SrZnF4(001)/HfSiS(001); ML-r2SCAN+rVV10; shortest distance across 2.3 Å
P63/mmc Mg(10-10) on I4/mmm CsSi2(001); ML-r2SCAN+rVV10; shortest distance across 3.2 Å
V(110)/Ba2ZnSb2(010); ML-r2SCAN+rVV10; shortest distance across 2.8 Å
NiAl(110)/RbDyS2(0001); ML-r2SCAN+rVV10; shortest distance across 3.5 Å
I4/m Ti5Se4(110) on Fm-3m Ac(100), fit 4; ML-r2SCAN+rVV10; shortest distance across 3.0 Å
SrNbO3(010)/β-MoTe2(001); ML-r2SCAN+rVV10; shortest distance across 3.1 Å
Na(110)/ZrTe5(010); ML-r2SCAN+rVV10; shortest distance across 3.0 Å
Ir(100)/Ru(10-11), coincidence cell 3; ML-r2SCAN+rVV10; shortest distance across 2.6 Å
CsBr(100)/Zn2SiO4(21-31); ML-r2SCAN+rVV10; shortest distance across 2.4 Å
Cd(0001)/Y6WO12(11-20); ML-r2SCAN+rVV10; shortest distance across 2.3 Å
SrMg(100)/RbYS2(0001); ML-r2SCAN+rVV10; shortest distance across 3.8 Å
Pm-3m MgPd(100) on Cmcm ScGe2(021); ML-r2SCAN+rVV10; shortest distance across 2.4 Å
ZrAl3(001)/ilmenite-type CaSnO3(10-14); ML-r2SCAN+rVV10; shortest distance across 1.8 Å
Sb2S3(101)/TiTc(110); ML-r2SCAN+rVV10; shortest distance across 2.3 Å
YRh2(100)/Bi2GeTe4(0001); ML-r2SCAN+rVV10; shortest distance across 2.5 Å
Pt(110)/BaMoO4(101); ML-r2SCAN+rVV10; shortest distance across 2.1 Å